However they are worded, all statements below give machine-learned estimates of the named method's results, not calculations or measurements. Some random noise has been added.

When an interface holding sulfur at a dose of 1.1e15 cm^-2 between CuPd(110) and VN(001) (remark: not checked against measurements) is treated with ML-predicted r²SCAN, the work of separation after relaxation is 1.11 J m⁻².
ML-predicted HSE06 predicts the interstitial trapping energy for an interstitial aluminum atom added to a complex of one vacancy and one C on adjoining lattice sites in diamond cubic Si (Fd-3m) (remark: all defects neutral) to be about 6.7 eV.
The ML-predicted HSE06 number for the binding energy (positive if they attract) (between neutral defects) of S incorporated on the Se sublattice adjacent to Te incorporated on the Se sublattice (S_Se–Te_Se) in 2H-tungsten diselenide is 0.4 eV.
The ML-predicted r²SCAN functional places the relaxed separation work for Zr(0001) in contact with Hf-terminated HfB2(0001) across an interface containing 6.7e14 atoms/cm² of zirconium (remark: not checked against measurements) at 3.7 J m⁻².
